Surrogate-model predictions

At the estimated r²SCAN+rVV10 level, the TiAl3(001)/Bi2S3(100) interface (remark: this method failed a lab check: work of separation) shows an interfacial work of separation of 1.85 J m⁻².